Machine-learning estimates, not calculations

## Pbcn Mo2C(101) on Cmcm NiB(010)
ML-estimated r²SCAN+rVV10 results
work of interfacial separation: 3.76 J/m²

## yttrium diboride (11-20)/lithium sulfide (110)
ML-estimated r²SCAN+rVV10 results
remark: this method failed a lab check: work of separation
work of interfacial separation: 1.37 J/m²

## diiridium phosphide (110)/Cu2HgGeS4 (103)
ML-estimated r²SCAN+rVV10 results
remark: this method failed a lab check: work of separation
work of interfacial separation: 1.57 J/m²

## P4/mmm MnPd(001) on Pm-3m NbIr3(111)
ML-estimated r²SCAN+rVV10 results
work of interfacial separation: 4.49 J/m²

## Cmcm ZrTe5(010) on P-6m2 InSe(0001)
ML-estimated r²SCAN+rVV10 results
remark: this method failed a lab check: work of separation
work of interfacial separation: 0.19 J/m²

## Pm-3m YbHg(110) on P63/mcm Ti5Si3(10-10)
ML-estimated r²SCAN+rVV10 results
work of interfacial separation: 2.59 J/m²

## technetium (10-11)/Pt2B (0001)
ML-estimated r²SCAN+rVV10 results
work of interfacial separation: 4.66 J/m²

## tetragonal yttrium disilicide (101)/aluminum (111)
ML-estimated r²SCAN+rVV10 results
work of interfacial separation: 1.65 J/m²

## BiGaO3 (100)/zinc oxide (10-10)
ML-estimated r²SCAN+rVV10 results
work of interfacial separation: 1.67 J/m²

## I4/m Ba2CaWO6(101) on P63/mmc MoTe2(0001)
ML-estimated r²SCAN+rVV10 results
work of interfacial separation: 0.41 J/m²

## I4/mcm Hf2Ge(112) on P-3m1 Li2CeN2(0001)
ML-estimated r²SCAN+rVV10 results
remark: this method failed a lab check: work of separation
work of interfacial separation: 1.65 J/m²

## Nb-terminated aluminium diboride-type niobium diboride (0001)–thallium (0001) interface
ML-estimated r²SCAN+rVV10 results
remark: this method has passed no lab check, and failed one on pairs that react
work of separation (WoS): 2.39 J/m²

## boron nitride (110) (zinc blende type)–iron (110) interface
ML-estimated r²SCAN+rVV10 results
remark: this method failed its lab check
work of separation (WoS): 2.52 J/m²

## V3Sn (100)/indium oxide (100)
ML-estimated r²SCAN+rVV10 results
remark: this method failed a lab check: work of separation
work of interfacial separation: 3.39 J/m²

## YGe (001)/palladium monosilicide (101)
ML-estimated r²SCAN+rVV10 results
work of interfacial separation: 1.99 J/m²

## sodium arsenide (0001)/hexagonal cadmium selenide (0001)A
ML-estimated r²SCAN+rVV10 results
work of interfacial separation: 0.76 J/m²